Ga0.12As0.17Se0.71 glass by ML-r2SCAN+D3 (remark: a learned potential made the glass) → predicted E_gap (excl. tail states) 1.4 eV
Bi2Sb2Te3Se3 (No. 160) by ML-r2SCAN+rVV10 → B_0 33 GPa
interface of β-Ga1.25Al0.75O3 with β-Ga0.5Al1.5O3, pseudomorphic on β-AlGaO3(−201) by an ML model of a dielectric-dependent hybrid with spin–orbit coupling (remark: this method failed a lab check) → ΔE_v (β-Al0.75Ga1.25O3 relative to β-Al1.5Ga0.5O3) 0.3 eV
Ga5As6Pd5 (No. 8) by ML-DFT-r2SCAN → predicted energy band gap 0.0 eV
MgSiO3 (No. 148) by ML-DFT-HSE06 → ion-clamped dielectric constant 3.0
BaPdGaSn (R3m) by ML-DFT-r2SCAN → predicted energy band gap 0.0 eV
Sr3PrSi6Ag2 (P6/mmm) by ML-DFT-r2SCAN (remark: 4f levels left out) → predicted energy band gap 0.0 eV
Ga2SiBi3S6O (P-1) by ML-r2SCAN+D4 → modulus of rigidity 13 GPa
Gd3LuO6 (No. 148) by ML-r2SCAN, quasi-harmonic to first order → mean linear thermal expansion coefficient at 300 K from r2SCAN 6 ×10⁻⁶ K⁻¹
Ge0.48Sb0.07Se0.34S0.11 glass by ML-r2SCAN+rVV10 (remark: a learned potential made the glass) → ΔE_form -0.1 eV atom⁻¹
In0.375Al0.625P/GaAs0.8125P0.1875 on GaAs(001) by ML-HSE06 with spin–orbit coupling (remark: this method failed a lab check) → ΔE_v (In0.375Al0.625P relative to GaAs0.8125P0.1875) -0.7 eV
interface of In0.0625Al0.125Ga0.8125As with Al0.875In0.125As, pseudomorphic on In0.875Ga0.125P(001) by ML-HSE06 with spin–orbit coupling (remark: this method failed a lab check) → ΔE_c (In0.125Al0.875As relative to In0.0625Al0.125Ga0.8125As) 0.4 eV